Estimated by a model fitted to DFT

[estimated r²SCAN+rVV10] Hf-terminated orthorhombic perovskite-structured SrHfO3(010)–Na(110) interface (remark: this method failed a lab check: a work of adhesion's change between two substrates): ideal work of separation = 0.72 J m-2
[estimated r²SCAN+rVV10] Fd-3m ZnAl2O4(100) on Fm-3m SrO(100): ideal work of separation = 1.34 J m-2
[estimated r²SCAN+rVV10] P-3m1 Pr2O2S(01-11) on P63mc ZnO(11-20): ideal work of separation = 1.26 J m-2
[estimated r²SCAN+rVV10] tetragonal TiAl(001) on top of orthorhombic PbO(100) (remark: this method failed a lab check: work of separation): ideal work of separation = 1.32 J m-2
[estimated r²SCAN+rVV10] I41/amd HfSiO4(100) on F-43m GaSb(110): ideal work of separation = 0.75 J m-2
[estimated r²SCAN+rVV10] Hf-terminated orthorhombic perovskite-structured SrHfO3(010)–Os(0001) interface (remark: this method failed a lab check: a work of adhesion's change between two substrates): ideal work of separation = 1.65 J m-2
[estimated r²SCAN+rVV10] rock salt-structured MgO(001)–Cd(0001) interface (remark: this method failed a lab check: a work of adhesion's change between two substrates): ideal work of separation = 0.45 J m-2
[estimated r²SCAN+rVV10] trigonal SiO2(01-11) on top of monoclinic LaNbO4(110): ideal work of separation = 2.17 J m-2
[estimated r²SCAN+rVV10] Fm-3m CoSi2(110) on Fddd Sc2Se3(001) (remark: this method failed a lab check: work of separation): ideal work of separation = 1.23 J m-2
[estimated r²SCAN+rVV10] P42/mnm TaO2(110) on Fm-3m Cu(111): ideal work of separation = 1.49 J m-2
[estimated r²SCAN+rVV10] trigonal SiTe2(01-11) on top of tetragonal BaO2(001) (remark: this method failed a lab check: work of separation): ideal work of separation = 0.28 J m-2
[estimated r²SCAN+rVV10] P63/mmc NiSb(10-10) on Pm-3m LaAlO3(110) (remark: this method failed a lab check: work of separation): ideal work of separation = 0.69 J m-2
[estimated r²SCAN+rVV10] rhenium diboride-structured ReB2(11−20)–Ir(111) interface (remark: this method has passed no lab check, and failed one on pairs that react): ideal work of separation = 5.28 J m-2
[estimated r²SCAN+rVV10] trigonal CaMg2N2(0001) on top of monoclinic Bi2O3(010): ideal work of separation = 0.61 J m-2
[estimated r²SCAN+rVV10] wurtzite-structured GaN(11−20)–Os(0001) interface (remark: this method failed its lab check): ideal work of separation = 2.56 J m-2
[estimated r²SCAN+rVV10] hexagonal ZrB2(10-11) on top of antifluorite K2S(110) (remark: this method failed a lab check: work of separation): ideal work of separation = 0.89 J m-2
[estimated r²SCAN+rVV10] spinel MgSc2S4(100) on top of stannite Ag2ZnSnS4(001): ideal work of separation = 0.54 J m-2
[estimated r²SCAN+rVV10] B2 VTc(111) on top of cubic SrPd2(111): ideal work of separation = 2.53 J m-2
[estimated r²SCAN+rVV10] tetragonal ZnGeAs2(101) on top of tetragonal AlInAs2(100) [zincblende (110)]: ideal work of separation = 0.92 J m-2
[estimated r²SCAN+rVV10] MAX-phase Ti2AlN(10-10) on top of tetragonal Co2B(110): ideal work of separation = 3.06 J m-2
[estimated r²SCAN+rVV10] cubic NdSe(100) on top of cubic RbF(100) (remark: this method failed a lab check: work of separation): ideal work of separation = 0.4 J m-2
[estimated r²SCAN+rVV10] monoclinic Hf2Te(100) on top of hexagonal MgB2(10-11): ideal work of separation = 2.04 J m-2
[estimated r²SCAN+rVV10] B-terminated aluminium diboride-structured TiB2(0001)–Al(111) interface (remark: this method has passed no lab check, and failed one on pairs that react): ideal work of separation = 3.44 J m-2
[estimated r²SCAN+rVV10] P4/mmm TaRu(101) on I4/m Ti5Se4(110): ideal work of separation = 2 J m-2
[estimated r²SCAN+rVV10] I4/mmm HfH2(112) on P63/mmc Nb4AlC3(0001): ideal work of separation = 2.91 J m-2
[estimated r²SCAN+rVV10] rhombohedral Ti5Al2C3(0001) on top of cubic Laves phase PrPt2(111): ideal work of separation = 3.79 J m-2
[estimated r²SCAN+rVV10] Fm-3m Ir(100) on Pbcn FeAl3Si2(001): ideal work of separation = 5.58 J m-2
[estimated r²SCAN+rVV10] C15 YNi2(100) on top of cubic V3Sb(110): ideal work of separation = 4.31 J m-2
[estimated r²SCAN+rVV10] R-3m As(0001) on Fm-3m Co(100): ideal work of separation = 1.93 J m-2
[estimated r²SCAN+rVV10] P4/mmm MnPt(001) on I4/mmm Y2BiO2(001): ideal work of separation = 2.95 J m-2
[estimated r²SCAN+rVV10] spinel-structured MgGa2O4(001)–Ce(001) interface (remark: this method failed a lab check: a work of adhesion's change between two substrates): ideal work of separation = 1.56 J m-2
[estimated r²SCAN+rVV10] fcc Rh(110) on top of monoclinic Hf2Te(001): ideal work of separation = 3.21 J m-2